Estimated by a model fitted to DFT

| crystal | functional | remark | work of separation [J/m²] |
|---|---|---|---|
| LaMg<sub>3</sub>(100)/AlGaN<sub>2</sub>(100) [wurtzite (11-20)] interface | ML-r2SCAN+rVV10 | this method failed a lab check: work of separation | 2.6 |
| I4/mmm Sr2ZnN2(110) on Immm CsO(011) | ML-r2SCAN+rVV10 | - | 0.3 |
| Pm-3m LaMg(111) on P3121 AlPO4(0001) | ML-r2SCAN+rVV10 | this method failed a lab check: work of separation | 2.3 |
| Zn(0001)/Na(100) interface | ML-r2SCAN+rVV10 | - | 0.8 |
| R-3m Bi3Se4(0001) on Pm-3n Nb3Pt(111) | ML-r2SCAN+rVV10 | - | 3.5 |
| Fm-3m Mg2Si(111) on Fm-3m NaCl(100) | ML-r2SCAN+rVV10 | - | 0.4 |
| Sc<sub>2</sub>C(0001)/B(10-11) interface | ML-r2SCAN+rVV10 | this method failed a lab check: work of separation | 4 |
| I4/mmm Pt2Si(100) on Fm-3m ThN(111) | ML-r2SCAN+rVV10 | - | 3.8 |
| Pt<sub>3</sub>Si(110)/Pt(111) interface | ML-r2SCAN+rVV10 | - | 3.8 |
| Re(10-11)/SrSn(010) interface | ML-r2SCAN+rVV10 | - | 1.7 |
| Pm-3m TmIn3(110) on P21/c NdPO4(001) | ML-r2SCAN+rVV10 | this method failed a lab check: work of separation | 1.3 |
| ZrSi<sub>2</sub>(010)/Pt<sub>6</sub>Si<sub>5</sub>(001) interface | ML-r2SCAN+rVV10 | - | 3.5 |
| Ta<sub>2</sub>C(10-10)/cubic ZrO<sub>2</sub>(111) interface | ML-r2SCAN+rVV10 | this method failed a lab check: work of separation | 2.4 |
| Ti<sub>2</sub>GaC(0001)/Ge(111) interface | ML-r2SCAN+rVV10 | this method failed a lab check: work of separation | 3.4 |
| KSmS<sub>2</sub>(0001)/WS<sub>2</sub>(0001) interface | ML-r2SCAN+rVV10 | - | 0.2 |
| InGaO<sub>3</sub>(10-10)/Ag<sub>2</sub>SiS<sub>3</sub>(10-1) interface | ML-r2SCAN+rVV10 | - | 0.7 |
| TiN(001) on top of SrO-terminated SrTiO<sub>3</sub>(001) | ML-r2SCAN+rVV10 | this method failed a lab check: a work of adhesion's change between two substrates | 0.8 |
| Na(110) on top of MgTiO<sub>3</sub>(10−14) | ML-r2SCAN+rVV10 | this method failed a lab check: a work of adhesion's change between two substrates | 0.6 |
| SrMg(110)/Ge(110) interface | ML-r2SCAN+rVV10 | this method failed a lab check: work of separation | 2.3 |
| LaRh(111)/BeS(110) interface | ML-r2SCAN+rVV10 | this method failed a lab check: work of separation | 0.9 |
| R3m GeTe(11-20) on Im-3 IrAs3(110) | ML-r2SCAN+rVV10 | - | 1.3 |
| Ir<sub>2</sub>Si(001)/cubic ZnS(110) interface | ML-r2SCAN+rVV10 | this method failed a lab check: work of separation | 1.9 |
| Fm-3m Tl2PtCl6(100) on I-4 BAsO4(100) | ML-r2SCAN+rVV10 | - | 0.2 |
| P63/mmc Ti2InN(0001) on Im-3m Ta(110) | ML-r2SCAN+rVV10 | - | 5 |
| Cu<sub>2</sub>SnTe<sub>3</sub>(010)/cubic GaN(100) interface | ML-r2SCAN+rVV10 | this method failed a lab check: work of separation | 2 |
| Hf<sub>2</sub>Si(101)/SrS(100) interface | ML-r2SCAN+rVV10 | this method failed a lab check: work of separation | 1.3 |
| Li<sub>2</sub>Se(111)/MnS(100) interface | ML-r2SCAN+rVV10 | - | 0.6 |
| ZrPtGe(100)/Au(111) interface | ML-r2SCAN+rVV10 | - | 3.3 |
| Pd<sub>3</sub>Sn(100)/NbAs(001) interface | ML-r2SCAN+rVV10 | - | 4.4 |
| Hf(0001)/TiIr<sub>3</sub>(100) interface | ML-r2SCAN+rVV10 | - | 6.6 |
| Immm Sr2PdO3(101) on Fd-3m Si(111) | ML-r2SCAN+rVV10 | - | 1 |
| fcc Co(111)/ZrSi<sub>2</sub>(021) interface | ML-r2SCAN+rVV10 | - | 3.5 |